# Learned estimates of DFT results for known or invented materials (not first-principles results)

## Sr<sub>4</sub>S<sub>3</sub> [P-3m1, trigonal]
ML-r2SCAN results
room-temperature resistivity: 41.5 uOhm cm

## Ca2HfAu3Ga4 [P-4m2]
ML-r2SCAN results
unscreened plasma frequency: 4.00 eV

## amorphous silicon lanthanum oxynitride (Si<sub>0.92</sub>La<sub>0.08</sub>O<sub>1.68</sub>N<sub>0.187</sub>)
ML-r²SCAN with HSE06's shift results
remark: a learned potential made the glass; this method failed a lab check
estimated Tauc band gap: 6.03 eV

## 1L-WSSe (Se side down)/Ag (100)
ML-r²SCAN+rVV10 with HSE06 band edges results
remark: this method failed a lab check
n-SBH: 0.76 eV

## Co<sub>3</sub>Ge<sub>7</sub> [P4/mmm, tetragonal]
ML-r²SCAN+rVV10 results
elastic shear modulus: 71 GPa

## Rb<sub>2</sub>Sc<sub>2</sub>CuF<sub>10</sub> [P1, triclinic]
ML-r2SCAN results
bulk modulus B: 38.3 GPa

## GaN/InN heterojunction, (10−10) orientation, at the in-plane lattice constant of ZnO
ML-HSE06 + SOC results
remark: this method failed a lab check
conduction band offset ΔE<sub>c</sub> (positive if lower in GaN): -1.22 eV

## HfCuAl [Imm2, orthorhombic]
ML-r2SCAN results
formation energy from the elements: -0.39 eV per atom